Estimated by a model fitted to DFT

Task: estimate the ML-predicted HSE06 result for a complex of one Nb atom in place of a host Hf atom and one Nb atom in place of a host Hf atom at nearest-neighbour separation in monoclinic HfO2.
Answer: binding energy (positive if they attract) (between neutral defects) 0.13 eV

Task: estimate the ML-predicted HSE06 result for Cl at a site normally held by Si as a nearest neighbour of a single As atom replacing C in 4H-SiC (P63mc).
Answer: binding energy (attraction positive) for As_C(+1) + Cl_Si(-1) → As_C–Cl_Si(0) 1.68 eV

Q: What does ML-predicted HSE06 give for a complex of La replacing a Mo atom and Si on the Mo site in molybdenite (MoS2) (P63/mmc)?
A: The equilibrium binding energy at mid-gap is 0.53 eV.

Task: estimate the ML-estimated HSE06 result for substitutional sodium on the silicon sublattice paired with a K_i interstitial in α-quartz SiO2 (P3221).
Answer: binding energy (attraction positive) for Na_Si(-3) + K_i(+1) → Na_Si–K_i(-2) 3.22 eV

Q: What does ML-estimated HSE06 give for an interstitial N atom with Cd substituting for Al as its nearest neighbour in alpha-Al2O3?
A: The binding energy (positive if they attract) (between neutral defects) is 2.51 eV.

Task: estimate the estimated HSE06 result for the nearest-neighbour pair of one As atom in place of a host O atom and one P atom in place of a host Sn atom in rutile SnO2.
Answer: binding energy for As_O(+3) + P_Sn(+1) → As_O–P_Sn(+4) 0.6 eV

Q: What does estimated HSE06 give for a nearest-neighbor pair of an extra, interstitial H atom and a F_i interstitial in zinc-blende InP?
A: The binding energy (positive if they attract) (F_i(-1) + H_i(+1) → F_i–H_i(0)) is 0.92 eV.

Task: estimate the ML-HSE06 result for Cu on Ga's site next to Sr on Ga's site in cubic GaAs.
Answer: E_B (neutral) 0.55 eV